## Yb4SnSe4 in C2/m
ML-r2SCAN+rVV10 results
vibrational free energy (1000 K): -504 meV/atom